Provenance: each value below was estimated by a machine-learned model emulating the named method, and none was calculated or measured. Some random noise has been added.

Density functional theory with ML-estimated r2SCAN puts the relaxed work of adhesion for B-type pentoxide-type Ta2O5(100) coated with Ag(111), with O at a dose of 4.7e14 cm^-2 at the boundary (remark: not checked against measurements) at 0.84 J/m2.
The dopant segregation energy (positive if the dopant prefers the semiconductor interior to every interface site) obtained with ML-estimated r2SCAN for the Mn_i defect placed at the Sc-on-Si(001) interface (remark: an idealized interface) is -2.4 eV.
Evaluating the neutral-state binding energy for one Pd atom in an interstitial position with one Ti atom in an interstitial position as its nearest neighbour in Ge (Fd-3m) with ML-estimated HSE06 gives about 1.1 eV.
In the ML-estimated r2SCAN description of one Co atom in an interstitial position at the Ge(001) face beneath a layer of Sn (remark: an idealized interface), the interfacial segregation energy is about -2.0 eV.
For the neutral-pair binding energy (positive when the pair is more stable than its separate neutral parts) of C occupying one Ca site next to the Li_i defect in fluorite CaF2, ML-estimated HSE06 yields 2.4 eV.
Based on ML-estimated r2SCAN+rVV10, the film-substrate work of separation (including relaxation, with the impurity remaining on the surface where it is more stable) for an overlayer of Re(0001) on TiC(110) (rock salt structure) with an amount of Mg equivalent to 0.85 ML at the buried interface (remark: this method has passed no lab check, and failed one on pairs that react) is estimated at 2.70 J/m².
Turning to a pair of adjacent defects in Si (Fd-3m) comprising O at an interstitial site and interstitial S, the ML-estimated HSE06 pair binding energy (neutral charge states, negative if unbound) amounts to 0.7 eV.
Within the ML-estimated r2SCAN approximation, the interface segregation energy for one Zn atom in an interstitial position in the interfacial region of amorphous Sc0.8Y0.2O1.5/Si(001) (remark: an idealized interface; a learned potential made the glass) takes the value -0.9 eV.
